# Values estimated by a neural network for real and hypothetical materials

When amorphous 33SiO2–31HfO2–27ZrO2–9TiO2 (mol%) is calculated with ML-DFT-r2SCAN (remark: a learned potential made the glass), the dielectric constant κ (static) is 13.2. We ran ML-DFT-r2SCAN on a-Sb34Se61S5 (remark: a learned potential made the glass) and found that its dielectric constant κ (static) is 26.5. When amorphous Mn51Al37Sr12 oxide is calculated with ML-DFT-r2SCAN (remark: a learned potential made the glass), the dielectric constant κ (static) is 10.8. When a-Zr0.89Si0.11O0.332N1.112 is calculated with ML-DFT-r2SCAN (remark: a learned potential made the glass), the dielectric constant κ (static) is 28.4. When a-In10Nb13P5Se72 is calculated with ML-DFT-r2SCAN (remark: a learned potential made the glass), the dielectric constant κ (static) is 14.9. When amorphous Sb18Ge6Se52Te24 is calculated with ML-DFT-r2SCAN (remark: a learned potential made the glass), the dielectric constant κ (static) is 23.1. When amorphous 56MgO–44SnO2 (mol%) is calculated with ML-DFT-r2SCAN (remark: a learned potential made the glass), the dielectric constant κ (static) is 12.9. When amorphous Cu32Si58C10 at 2.861 g/cm³ is calculated with ML-DFT-r2SCAN (remark: a learned potential made the glass), the dielectric constant κ (static) is 19.9. We ran ML-DFT-r2SCAN on amorphous 37.7TiO2–36.5SiO2–17Al2O3–8.8Y2O3 (mol%) (remark: a learned potential made the glass) and found that its dielectric constant κ (static) is 11.5. We ran ML-DFT-r2SCAN on amorphous Co61Nb39 oxynitride with 34% N (remark: a learned potential made the glass) and found that its dielectric constant κ (static) is 22.2. We ran ML-DFT-r2SCAN on amorphous B60Al16P15Si9 oxide (remark: a learned potential made the glass) and found that its dielectric constant κ (static) is 3.95. When amorphous Zn62Nb20Hf18 oxide is calculated with ML-DFT-r2SCAN (remark: a learned potential made the glass), the dielectric constant κ (static) is 17.9. When a-Si50Sb15Te35 is calculated with ML-DFT-r2SCAN (remark: a learned potential made the glass), the dielectric constant κ (static) is 16.5. We ran ML-DFT-r2SCAN on amorphous 41.3Ta2O5–55.1TiO2–3.6Nb2O5 (mol%) (remark: a learned potential made the glass) and found that its dielectric constant κ (static) is 22.7. When a-Al0.66Si0.28Ba0.06O0.805N0.537 is calculated with ML-DFT-r2SCAN (remark: a learned potential made the glass), the dielectric constant κ (static) is 9.1. We ran ML-DFT-r2SCAN on amorphous 90.7SnO2–6In2O3–3.3Ga2O3 (mol%) (remark: a learned potential made the glass) and found that its dielectric constant κ (static) is 14.7. We ran ML-DFT-r2SCAN on amorphous 73.4ZnO–26.6In2O3 (mol%) (remark: a learned potential made the glass) and found that its dielectric constant κ (static) is 14.2. When amorphous Ta59W32Ba9 oxide is calculated with ML-DFT-r2SCAN (remark: a learned potential made the glass), the dielectric constant κ (static) is 15.2. When amorphous Nb78Si17W5 oxide is calculated with ML-DFT-r2SCAN (remark: a learned potential made the glass), the dielectric constant κ (static) is 17.1. We ran ML-DFT-r2SCAN on amorphous Ca36Al35Si29 oxide (remark: a learned potential made the glass) and found that its dielectric constant κ (static) is 8.6. We ran ML-DFT-r2SCAN on amorphous Al47Ge26Ba15Si12 oxide (remark: a learned potential made the glass) and found that its dielectric constant κ (static) is 8.3. When amorphous 50.4Al2O3–28.6MgO–21.1ZrO2 (mol%) is calculated with ML-DFT-r2SCAN (remark: a learned potential made the glass), the dielectric constant κ (static) is 10.7. We ran ML-DFT-r2SCAN on a-Si8Sb15S54Se23 (remark: a learned potential made the glass) and found that its dielectric constant κ (static) is 10.4. We ran ML-DFT-r2SCAN on amorphous 81.7SiO2–18.3Na2O (mol%) (remark: a learned potential made the glass) and found that its dielectric constant κ (static) is 5.26. When amorphous 49.3Ta2O5–50.7SrO (mol%) is calculated with ML-DFT-r2SCAN (remark: a learned potential made the glass), the dielectric constant κ (static) is 15.5. We ran ML-DFT-r2SCAN on a-Al0.44Hf0.34Zr0.16Si0.06O1.273N0.338 (remark: a learned potential made the glass) and found that its dielectric constant κ (static) is 15.6. We ran ML-DFT-r2SCAN on amorphous 31.2Y2O3–31.2Al2O3–16.1B2O3–21.4SrO (mol%) (remark: a learned potential made the glass) and found that its dielectric constant κ (static) is 11.7. We ran ML-DFT-r2SCAN on a-Si0.82Zr0.13Ge0.05O0.8N0.8 (remark: a learned potential made the glass) and found that its dielectric constant κ (static) is 8.1. We ran ML-DFT-r2SCAN on amorphous 57.1ZnO–19In2O3–23.8WO3 (mol%) (remark: a learned potential made the glass) and found that its dielectric constant κ (static) is 15.6. When amorphous Hf77Ta16B7 oxide is calculated with ML-DFT-r2SCAN (remark: a learned potential made the glass), the dielectric constant κ (static) is 18.2. When amorphous Ni61Si39 oxynitride with 32% N is calculated with ML-DFT-r2SCAN (remark: a learned potential made the glass), the dielectric constant κ (static) is 9.7. When amorphous 71.3SnO2–22.3TiO2–6.4Y2O3 (mol%) is calculated with ML-DFT-r2SCAN (remark: a learned potential made the glass), the dielectric constant κ (static) is 16.7.